Learned estimates of DFT results for materials that may not exist (not first-principles results)

Q: What does ML-HSE06 give for a (100)-oriented BaUO₄ surface (Pbcm, orthorhombic) (from the bulk band edges)?
A: The ionization energy is 6.56 eV.

Q: What does ML-r²SCAN give for a (0001)-oriented SrTiV₂O₈ surface (P3̄m1, trigonal) (from the bulk band edges)?
A: The ionization energy is 5.91 eV.

Q: What does ML-r²SCAN give for a (213̄0)-oriented K₃TaF₈ surface (P6₃mc, hexagonal) (from the bulk band edges)?
A: The ionization energy is 6.86 eV.

Q: What does ML-HSE06 give for a (102)-oriented Li₃Zn₄SbS₈ surface (P4̄, tetragonal) (from the bulk band edges)?
A: The ionization energy is 6.58 eV.

Task: estimate the ML-r²SCAN result for a (110)-oriented NaGaP₂S₆ surface (Fdd2, orthorhombic) (from the bulk band edges).
Answer: ionization energy 6.74 eV

Task: estimate the ML-HSE06 result for a (110)-oriented SnGeIr₂F₁₂ surface (Pn3̄, cubic) (from the bulk band edges).
Answer: ionization energy 8.08 eV

Task: estimate the ML-r²SCAN result for a (301)-oriented Ba₂SrGe₂O₇ surface (I4/mmm, tetragonal) (from the bulk band edges).
Answer: ionization energy 5.37 eV

Q: What does ML-HSE06 give for the (10-10) surface of K2CdGeTe4 (P63mc) (from the bulk band edges)?
A: The ionization energy is 4.23 eV.

Q: What does ML-HSE06 give for a (21̄1̄3)-oriented FeTiO₃ surface (R3̄, rhombohedral) (from the bulk band edges)?
A: The ionization energy is 5.67 eV.

Q: What does ML-r2SCAN+U give for the (10-2) surface of AgMo3O6(PO4)2 (P21/m) (from the bulk band edges)?
A: The ionization energy is 6.99 eV.

Q: What does ML-r2SCAN+rVV10 give for the (210) surface of Bi2GeSe4 (Pnma) (from the bulk band edges)?
A: The ionization energy is 5.19 eV.

Q: What does ML-HSE06 give for a (010)-oriented clinopyroxene MnCaSi₂O₆ surface (from the bulk band edges)?
A: The ionization energy is 6.48 eV.

Q: What does ML-r²SCAN give for a (110)-oriented Mg₂OSe surface (I4̄2d, tetragonal) (from the bulk band edges)?
A: The ionization energy is 5.97 eV.

Task: estimate the ML-r²SCAN result for the (11-20) surface of Al2Se3 (P61) (from the bulk band edges).
Answer: ionization energy 6.16 eV

Q: What does ML-r²SCAN give for the (10-10) surface of CaSi(BO3)2 (P6/mmm) (from the bulk band edges)?
A: The ionization energy is 8.10 eV.

Q: What does ML-HSE06 give for a (010)-oriented BiIrSe surface (P2₁/c, monoclinic) (from the bulk band edges)?
A: The ionization energy is 5.19 eV.